Provenance: each value below was estimated by a machine-learned model emulating the named method, and none was calculated or measured. Some random noise has been added.

Turning to a nearest-neighbor Fe$_{i}$–Mo$_{i}$ pair in beta-Ga$_{2}$O$_{3}$, the estimated HSE06 E$_{bind}$ (neutral pair from neutral constituents, positive means attraction) amounts to 0.78 eV.
In the case of a vacancy of Ge next to Cl on O's site in alpha-quartz GeO2 (P3121), the pairing energy (neutral pair from neutral constituents, isolated defects minus complex) from estimated HSE06 is 6.0 eV.
In the estimated HSE06 description of Cl on Se's site next to interstitial Ni in 2H-WSe2 (P63/mmc), the binding energy of the complex for neutral pair from neutral constituents (positive = bound) is 0.4 eV.
For the (P_B + Y_B) complex in zinc-blende boron nitride, the binding energy (positive if they attract) (between neutral defects) expected from estimated HSE06 is about 0.7 eV.
Estimated defect-pair binding energy for the 1NN complex of a vacancy left by a missing Mo atom with a single lithium atom replacing Mo in MoS2 monolayer (remark: all defects neutral) (estimated HSE06): about 0.72 eV.
